| compound | functional | remark | electron barrier [eV] |
|---|---|---|---|
| TmAu(100)/MoSe2(0001) Schottky contact | ML-r2SCAN+rVV10 with HSE06 band edges | this method failed a lab check; 4f levels left out | 0.54 |